Surrogate-model predictions

With ML-predicted hybrid DFT (HSE06), we obtain for the Se_O–Si_Zr complex in ordered Hf0.5Zr0.5O2 in Pc (modeled as an ordered alloy) (remark: shallow levels aren't counted) a (+2/0) CTL above the VBM of 2 eV.